The numbers that follow are not calculations or measurements: all are machine-learned estimates of what the specified method would give. Some random noise has been added.

The ML-HSE06 functional places the association energy for neutral defects (energy cost of separating the pair) for the Sb_Se–Cu_i complex in zincblende ZnSe (No. 216) at 2.3 eV.
Density functional theory with ML-HSE06 puts the pair binding strength (energy by which the neutral pair lies below its separate neutral constituents) for an adsorbed Co atom trapped at the S monovacancy in monolayer WS2 at about 2.83 eV.
The ML-r2SCAN value of the dopant segregation energy for the HfN/Ge(110) interface with Sb occupying one Ge site (remark: an idealized interface) is -1.6 eV.
In the ML-r2SCAN+rVV10 description of the interface between Co(0001) and Y2SiO5(001) containing B at 1/4 monolayer coverage (remark: this method failed a lab check: a work of adhesion's change between two substrates), the relaxed work of separation (impurity left on the energetically preferred surface) is 1.2 J/m2.
The binding energy (positive if they attract) (between neutral defects) obtained with ML-HSE06 for S on C's site next to Te on C's site in 4H-SiC (P63mc) is about 0.41 eV.
The work of separation after relaxation obtained with ML-r2SCAN for the Ru(0001)/MoO2(010) interface with S at a coverage of 1/2 ML (remark: not checked against measurements) is 0.2 J/m2.
The table lists the ML-HSE06 E$_{bind}$ for neutral pair from neutral constituents (positive means attraction) for Se on Ge's site next to interstitial Ag in diamond-cubic Ge (Fd-3m) as about 1.00 eV.
For a pair made of H incorporated on the O sublattice and F at an interstitial site ($\mathrm{H_{O}}$–$\mathrm{F_{i}}$) in ZrSiO$_4$ (I4$_1$/amd, tetragonal), ML-HSE06 gives the binding energy (positive if they attract) (between neutral defects) as about 2.7 eV.
Property: pair binding energy (neutral defects, positive if bound); system: the Nb_i–Se_Si center in Si; ML-HSE06 value: 0.5 eV.
The table lists the ML-HSE06 binding energy E_b (neutral defects, energy cost of separating the pair) for a complex of a Zn-on-B substitution and an As-on-B substitution in cubic BN (F-43m, cubic) as 4.82 eV.
The binding energy E$_{b}$ (energy released on pairing) for neutral defects for Pd on Be's site next to S on O's site in wurtzite BeO (P63mc), according to ML-HSE06, is 1.1 eV.
For the best-site segregation energy for Mg (hcp) on Si(111) with Pd at an interstitial site at the interface (remark: an idealized interface), the ML-r2SCAN value is about -2.7 eV.
Within the ML-r2SCAN approximation, the work of separation after relaxation for PbF2(111) coated with V(110), with an amount of Cr equivalent to 0.60 ML at the boundary (remark: not checked against measurements) takes the value about 1.2 J/m2.
In this work, the binding energy (positive if they attract) (between neutral defects) for Co on C's site next to interstitial Ti in C (Fd-3m) at the ML-HSE06 level is about 5.3 eV.
